Values estimated by a neural network for real and hypothetical materials (not first-principles results)

We ran ML-r2SCAN+U and HSE06 on K2TmOF5 (#164) and found that its highest polar longitudinal frequency is 924 cm-1.

When Ag2Pd2Be (Cmc21) is calculated with ML-DFT (r2SCAN), the interband ε2 (3 eV) is 9.

We ran ML-DFT (r2SCAN) on Na4RuSn3 (Pmm2) and found that its interband ε2 (3 eV) is 10.

When PdOF2 (Pca21) is calculated with ML-r2SCAN+rVV10 and r2SCAN, the electron Frohlich coupling is 0.7.